Machine-learning estimates, not calculations

formula	method	remark	W_sep [J/m2]
C15 NdPt₂(110) on top of Cu3Au-type PaIr₃(110)	estimated r2SCAN+rVV10	-	4.42
SiO₂(001) (I4̄2d) on top of rhombohedral Sb₂TeSe₂(0001)	estimated r2SCAN+rVV10	-	0.53
cubic CaTe(100) on top of cubic antiperovskite Ca₃PN(100)	estimated r2SCAN+rVV10	-	1.02
P4/mbm Hf3Ge2(110) on C2/m CuAl(11-2)	estimated r2SCAN+rVV10	-	3.41
orthorhombic Pd₃Te₂(110) on top of orthorhombic SnS(100)	estimated r2SCAN+rVV10	this method failed a lab check: work of separation	0.66
R-3m PdCoO2(01-12) on P-6m2 NbN(10-11)	estimated r2SCAN+rVV10	-	3.5
rhombohedral InF₃(101̄4) on top of monoclinic Cu₂SiS₃(010)	estimated r2SCAN+rVV10	-	1.34
cubic LaSn₃(111) on top of hexagonal Sc₅Si₃(0001)	estimated r2SCAN+rVV10	-	1.85
Pm-3m YZn(100) on I-42d ZnGeAs2(100)	estimated r2SCAN+rVV10	this method failed a lab check: work of separation	2.6
cubic BaMoO₃(110) on top of fcc Au(111)	estimated r2SCAN+rVV10	-	1.02
Fm-3m Fe3Al(100) on I-42d CuInS2(110)	estimated r2SCAN+rVV10	this method failed a lab check: work of separation	2.33
bcc Cr(110) on top of cubic GaAs(100)	estimated r2SCAN+rVV10	this method failed a lab check: work of separation	2.53